Estimates, from a fitted model

For each compound: ML-estimated static dielectric constant; ML-estimated Debye temperature [K]
NaBrO2, 6.2 236
Y2TeAs4, 22.2 274
RbAlSiO4, 6.1 445
KYNb2O7, 46.4 424
C2/c Li2RuS3, 16.8 316
K0.1Ag0.9AlO2, 10.6 444
Cs3Hf2Br3Cl8, 7.2 140
YV2IO9, 14.9 349
SrHf0.56Ti0.44O3, 57 485
Ti0.8Sn0.2PbO3, 195 307
La0.81Mg0.19MnTe3, 22.0 195
Ba0.75Sr0.25Gd2MnO5, 22.7 356
Sr3MnNb2O9, 40.5 456
NF3, 2.95 139
VCuSe2, 17.3 236
Cs3Si2Cl11, 4.76 138
Ti0.25Zr0.25Hf0.25Sn0.115Pt0.135O2, 30.8 442
CsNa2P, 15.9 194
Cs4HfNi3Mo3S16, 10.3 193
Ca3CuPtSe6 (#15), 15.3 230
Al2O2Te, 8.8 369
BaTiCl5, 8.6 214
NdYO3, 21.9 445
Na2MnO3, 10.2 514